Estimates from a network trained on simulations (not simulated directly):

ML-r2SCAN run on CaNb4VO12 (001) (P1) finished: adsorption energy of NH3 by r2SCAN = -1.27 eV
ML-RPBE run on Sn3Er8Bi5P24 (001) (Cm) finished: adsorption energy of CO by RPBE = -0.22 eV
ML-RPBE run on Tc3Mn3Sn2 (115) (Amm2) finished: adsorption energy of H by RPBE = -0.69 eV
an ML model of the study of adsorption in HSE06+D4 (starting from r2SCAN's structures) run on Nb4In2C3 (10-10) (P-3m1) finished: adsorption energy of H by HSE06+D4 = -0.79 eV
an ML model of the study of adsorption in HSE06 (starting from r2SCAN's structures) run on hexagonal Cu3As (10-10) (P63cm) finished: adsorption energy of F by HSE06 = 0.04 eV
ML-RPBE run on Ba2MgPd3Sn4 (001) (P-4m2) finished: adsorption energy of H by RPBE = 0.00 eV
ML-r2SCAN run on Co2PdAsS4 (102) (I-42m) finished: adsorption energy of H by r2SCAN = -0.40 eV
ML-RPBE run on La4Ni3RuSi4 (001) (P-4m2) finished: adsorption energy of H by RPBE = -0.29 eV